W2B/Si (110) was studied in ML-r2SCAN with HSE06 band edges (remark: this method failed a lab check), where its electron barrier equals 0.5 eV.